Within ML-r2SCAN+rVV10, Ni(111) on Mo2C(110) (ζ-Fe2N structure) (remark: this method failed a lab check) is found to have an ideal work of separation (W_sep) of 4.2 J m⁻².

Within ML-r2SCAN+rVV10, V(110) on CaMoO4(112) (scheelite structure) (remark: this method failed a lab check) is found to have an ideal work of separation (W_sep) of 2.6 J m⁻².

Within ML-r2SCAN+rVV10, the CaTiO3 (100)/Al (111) interface (remark: this method failed a lab check) is found to have an ideal work of separation (W_sep) of 1.2 J m⁻².

Within ML-r2SCAN+rVV10, the Ni2B (112)/Ce (111) interface (remark: this method failed a lab check) is found to have an ideal work of separation (W_sep) of 3.8 J m⁻².

the PtCoO2 (01−12)/Be (0001) interface was studied in ML-r2SCAN+rVV10 (remark: this method failed a lab check), where its ideal work of separation (W_sep) equals 2.8 J m⁻².

Within ML-r2SCAN+rVV10, the ZnTiO3 (0001)/Ni (001) interface (remark: this method failed a lab check) is found to have an ideal work of separation (W_sep) of 1.5 J m⁻².

Within ML-r2SCAN+rVV10, the HfN (110)/Ru (0001) interface (remark: this method failed a lab check) is found to have an ideal work of separation (W_sep) of 4.2 J m⁻².

Cu(001) on VN(001) (rock salt structure) was studied in ML-r2SCAN+rVV10 (remark: this method failed a lab check), where its ideal work of separation (W_sep) equals 1.9 J m⁻².

Within ML-r2SCAN+rVV10, the Al-terminated Ti2AlN (0001)/Cd (0001) interface (remark: this method failed a lab check) is found to have an ideal work of separation (W_sep) of 1.4 J m⁻².

Within ML-r2SCAN+rVV10, the TaC (001)/Pd (111) interface (remark: this method failed a lab check) is found to have an ideal work of separation (W_sep) of 3.3 J m⁻².

Ba(110) on YF3(001) (β-YF3 structure) was studied in ML-r2SCAN+rVV10 (remark: this method failed a lab check), where its ideal work of separation (W_sep) equals 0.8 J m⁻².

Within ML-r2SCAN+rVV10, the α-cristobalite-structured SiO2 (111)/RuAl (110) interface (remark: this method failed a lab check) is found to have an ideal work of separation (W_sep) of 0.9 J m⁻².

Within ML-r2SCAN+rVV10, Ir(111) on ZnO(10−10) (wurtzite structure) (remark: this method failed a lab check) is found to have an ideal work of separation (W_sep) of 1.7 J m⁻².

Co(0001) on Sr-ended SrSnO3(010) (orthorhombic perovskite structure) was studied in ML-r2SCAN+rVV10 (remark: this method failed a lab check), where its ideal work of separation (W_sep) equals 1.1 J m⁻².

Within ML-r2SCAN+rVV10, the rutile-structured GeO2 (100)/Sn (100) interface (remark: this method failed a lab check) is found to have an ideal work of separation (W_sep) of 0.4 J m⁻².

Within ML-r2SCAN+rVV10, the BaO (110)/Sb (0001) interface (remark: this method failed a lab check) is found to have an ideal work of separation (W_sep) of 0.8 J m⁻².

Within ML-r2SCAN+rVV10, the CdF2 (111)/TiAl (101) interface (remark: this method failed a lab check) is found to have an ideal work of separation (W_sep) of 1.6 J m⁻².

Within ML-r2SCAN+rVV10, the TiB (101)/Sn (100) interface (remark: this method failed a lab check) is found to have an ideal work of separation (W_sep) of 2.3 J m⁻².

Within ML-r2SCAN+rVV10, the CaF2 (111)/Cr (110) interface (remark: this method failed a lab check) is found to have an ideal work of separation (W_sep) of 0.6 J m⁻².

the YAlO3 (100)/Bi (0001) interface was studied in ML-r2SCAN+rVV10 (remark: this method failed a lab check), where its ideal work of separation (W_sep) equals 0.4 J m⁻².

Within ML-r2SCAN+rVV10, Y(0001) on N-ended TaN(11−21) (ε-TaN structure) (remark: this method failed a lab check) is found to have an ideal work of separation (W_sep) of 3.6 J m⁻².

the Ca-terminated CaZrO3 (010)/Pd (001) interface was studied in ML-r2SCAN+rVV10 (remark: this method failed a lab check), where its ideal work of separation (W_sep) equals 1.3 J m⁻².

Within ML-r2SCAN+rVV10, the Li3PO4 (010)/Zn (0001) interface (remark: this method failed a lab check) is found to have an ideal work of separation (W_sep) of 0.4 J m⁻².

Pb(001) on La2SiO5(−101) (X1 oxyorthosilicate structure) was studied in ML-r2SCAN+rVV10 (remark: this method failed a lab check), where its ideal work of separation (W_sep) equals 0.4 J m⁻².

Within ML-r2SCAN+rVV10, the Co-terminated CoSi (111)/Pd (001) interface (remark: this method failed a lab check) is found to have an ideal work of separation (W_sep) of 4.0 J m⁻².

Os(0001) on Ga-ended Ti2GaC(0001) (211 MAX structure) was studied in ML-r2SCAN+rVV10 (remark: this method failed a lab check), where its ideal work of separation (W_sep) equals 4.3 J m⁻².

Within ML-r2SCAN+rVV10, the Co-terminated CoSi (111)/Ce (111) interface (remark: this method failed a lab check) is found to have an ideal work of separation (W_sep) of 3.6 J m⁻².

Ti(0001) on Mo2C(101) (ζ-Fe2N structure) was studied in ML-r2SCAN+rVV10 (remark: this method failed a lab check), where its ideal work of separation (W_sep) equals 5.3 J m⁻².

Within ML-r2SCAN+rVV10, the B-terminated MoB2 (0001)/Sc (0001) interface (remark: this method failed a lab check) is found to have an ideal work of separation (W_sep) of 5.5 J m⁻².

the ZnF2 (110)/Mo (110) interface was studied in ML-r2SCAN+rVV10 (remark: this method failed a lab check), where its ideal work of separation (W_sep) equals 1.1 J m⁻².

the La2SiO5 (−101)/Al (001) interface was studied in ML-r2SCAN+rVV10 (remark: this method failed a lab check), where its ideal work of separation (W_sep) equals 1.0 J m⁻².

Within ML-r2SCAN+rVV10, Y(0001) on TiO2(001) (anatase structure) (remark: this method failed a lab check) is found to have an ideal work of separation (W_sep) of 3.1 J m⁻².